{"formula": "beta-tin tetraborate", "case": "point defect Al(Sn)", "xc": "ML-r²SCAN with HSE06 band edges", "remark": "further charges may be stable", "(0/1-) level relative to the valence band maximum [eV]": 4.00}
{"formula": "InAl2N3", "sg": "Cc", "case": "S on N's site", "xc": "ML-r²SCAN with HSE06 band edges", "remark": "further charges may be stable", "(0/1-) level relative to the valence band maximum [eV]": 3.51}
{"formula": "NaSmSe2", "sg": "#166", "case": "magnesium-for-samarium substitution", "xc": "ML-r²SCAN+rVV10 with HSE06 band edges", "remark": "further charges may be stable; 4f levels left out", "(0/1-) level relative to the valence band maximum [eV]": 0.33}
{"formula": "CrCsTe2", "sg": "R3m", "case": "point defect N(Te)", "xc": "ML-r²SCAN+rVV10 with HSE06 band edges", "remark": "further charges may be stable", "(0/1-) level relative to the valence band maximum [eV]": 0.39}
{"formula": "AlFO5Se2", "sg": "P2/c", "case": "point defect V(Se)", "xc": "ML-HSE06", "remark": "further charges may be stable", "(0/1-) level relative to the valence band maximum [eV]": 2.45}
{"formula": "Ag2MgO8RaV2", "sg": "P-3", "case": "point defect Vac(O)", "xc": "ML-HSE06", "remark": "further charges may be stable", "(0/1-) level relative to the valence band maximum [eV]": 3.49}
{"formula": "P2Se", "sg": "P2_1/c", "case": "point defect Si(P)", "xc": "ML-HSE06", "remark": "further charges may be stable", "(0/1-) level relative to the valence band maximum [eV]": 0.79}
{"formula": "Sr4Ta2O9", "sg": "P63/m", "case": "Ti on Ta's site", "xc": "ML-r²SCAN with HSE06 band edges", "remark": "further charges may be stable", "(0/1-) level relative to the valence band maximum [eV]": 1.54}
{"formula": "AuCuIn2S4", "sg": "Fmm2", "case": "point defect Sn(In)", "xc": "ML-HSE06", "remark": "further charges may be stable", "(0/1-) level relative to the valence band maximum [eV]": 1.57}
{"formula": "Cd2HgS2Se", "sg": "Cmc2_1", "case": "point defect Ga(Hg)", "xc": "ML-HSE06", "remark": "further charges may be stable", "(0/1-) level relative to the valence band maximum [eV]": 1.70}
{"formula": "Cd7BeTe8", "sg": "F-43m", "case": "Ni on Be's site", "xc": "ML-HSE06", "remark": "further charges may be stable", "(0/1-) level relative to the valence band maximum [eV]": 1.11}
{"formula": "LaOBr (lanthanum oxybromide)", "sg": "P4/nmm", "case": "point defect C(O)", "xc": "ML-DD-RSH-CAM", "remark": "further charges may be stable", "(0/1-) level relative to the valence band maximum [eV]": 3.83}